These calculated values have been blurred a little, so none is exact

crystal	space group	case	theory	remark	result
CuAu-type InGaAs2	-	Te_As substitution paired with substitutional zinc on the gallium sublattice, an ordered alloy	approximate HSE06	-	binding energy, neutral complex from neutral partners 1.09 eV
β-Si3N4	P63/m	Mg atom occupying a Si site next to a vacancy on the N site	approximate HSE06	-	stabilization energy of the pair in Mg_Si(-2) + v_N(+1) → Mg_Si–v_N(-1) 3.19 eV
bixbyite In2O3	-	Zr on the In sublattice with the O monovacancy as its nearest neighbour	approximate HSE06	-	binding energy, neutral complex from neutral partners -1.16 eV
monoclinic HfO2	-	S on O's site next to interstitial Cu	approximate HSE06	a level of S_O–Cu_i may be missing	pair binding energy (S_O(0) + Cu_i(+1) → S_O–Cu_i(+1)) 1.12 eV
diamond-cubic Ge	Fd-3m	nearest-neighbour configuration of the In_Ge substitutional defect and Bi occupying one Ge site	approximate HSE06	-	binding energy (positive if they attract) (Fermi level at mid-gap) 0.56 eV
diamond cubic Si	Fd-3m	Pt on Si's site next to interstitial Na	approximate HSE06	-	complex binding energy for total charge 0 0.67 eV
B4 ZnO	-	silver on the zinc site paired with nitrogen in place of one oxygen atom	approximate HSE06	-	Fermi-level-dependent binding energy at the conduction band's bottom -0.3 eV
m-ZrO2	-	Al_Zr-F_O pair	approximate HSE06	-	energy lowering upon pairing, Al_Zr(-1) + F_O(+1) → Al_Zr–F_O(0) 0.26 eV
alpha-quartz SiO2	-	one Ge atom in place of a host Si atom adjacent to a single S atom replacing O	approximate HSE06	-	binding energy when E_F lies at mid-gap 0.79 eV
wurtzite AlN	-	Ti on Al's site next to interstitial H	approximate HSE06	-	binding energy (positive if they attract) (Ti_Al(+1) + H_i(+1) → Ti_Al–H_i(+2)) -0.73 eV
β-Ga2O3	-	complex of substitutional S on the O site and the V_Ga defect at nearest-neighbour separation	approximate HSE06	S_O–v_Ga(+3) can rearrange into a lower defect; S_O–v_Ga can rearrange into a lower defect; v_Ga(+1) can rearrange into a lower defect; the host may rearrange around v_Ga(+1); v_Ga can rearrange into a lower defect	defect-pair binding energy for S_O(+2) + v_Ga(+1) → S_O–v_Ga(+3) 6.82 eV
bixbyite Y2O3	-	vacancy left by a missing Y atom with a single Ca atom replacing Y as its nearest neighbour	approximate HSE06	the host may rearrange around Ca_Y–v_Y(0)	charge-neutral pair binding energy 0.59 eV
HfZrO4	Pc	Al_Hf-W_Hf pair, an ordered alloy	approximate HSE06	-	binding energy (positive if they attract) (Al_Hf(-1) + W_Hf(+2) → Al_Hf–W_Hf(+1)) 0.85 eV
zinc-blende GaAs	F-43m	nearest-neighbour pair of the N-on-As substitution and a single B atom replacing Ga	approximate HSE06	B_Ga–N_As(-2) has rearranged away from the named sites	binding energy (positive if they attract) (B_Ga(0) + N_As(0) + 2 e⁻ → B_Ga–N_As(-2)) 0.61 eV
wurtzite GaN	P63mc	extra, interstitial H atom paired with an extra, interstitial N atom	approximate HSE06	-	reaction energy gain for H_i(+1) + N_i(+1) → H_i–N_i(+2) -0.33 eV
zinc-blende ZnTe	-	Cl on Te's site next to interstitial H	approximate HSE06	-	binding energy (positive if they attract) (Cl_Te(+1) + H_i(+1) → Cl_Te–H_i(+2)) -0.41 eV
α-Al2O3	-	one Zr atom in place of a host Al atom adjacent to Hf on the Al sublattice	approximate HSE06	-	pair binding energy for a Fermi level at mid-gap -0.16 eV
zinc-blende SiGe	F-43m	complex of substitutional B on the Ge sublattice and Sn in place of one Ge atom, an ordered alloy	approximate HSE06	B_Ge–Sn_Ge(-1) can rearrange into a lower defect; Sn_Ge(0) can rearrange into a lower defect	binding energy (positive if they attract) (Fermi level at the valence band's top) 0.26 eV
hafnon (HfSiO4)	-	N_O substitution paired with a Ti atom occupying a Hf site	approximate HSE06	N_O–Ti_Hf(+5) may not be converged; the host may rearrange around N_O–Ti_Hf(+5); N_O(+5) may not be converged; the host may rearrange around N_O(+5)	reaction energy gain for N_O(+5) + Ti_Hf(0) → N_O–Ti_Hf(+5) 0.52 eV
hexagonal La2O3	-	lanthanum vacancy beside germanium in place of one lanthanum atom	approximate HSE06	the host may rearrange around Ge_La–v_La(0); Ge_La–v_La can rearrange into a lower defect; the host may rearrange around v_La(-1)	complex binding energy for total charge 0 0.61 eV
4H-SiC	P63mc	nearest-neighbour configuration of Ti occupying one Si site and Ge occupying one Si site	approximate HSE06	-	energy released by the reaction Ge_Si(0) + Ti_Si(0) → Ge_Si–Ti_Si(0) 0.04 eV
bulk 2H-MoS2	-	nearest-neighbour configuration of the Mo vacancy and an empty Mo lattice site	approximate HSE06	v_Mo–v_Mo(-3) may not be converged; v_Mo–v_Mo can rearrange into a lower defect	energy gain upon v_Mo(-2) + v_Mo(-1) → v_Mo–v_Mo(-3) 1.73 eV